Values estimated by a neural network for real and hypothetical materials

Calculations on Rb8Li8Mg7MoO16 (space group P1) with ML-r²SCAN yield a formation energy per atom of -2.02 eV/atom.
With ML-r2SCAN+U+rVV10, we obtain for Ba4SrFeW2O12 (space group P2/m) a formation energy per atom of -2.86 eV/atom.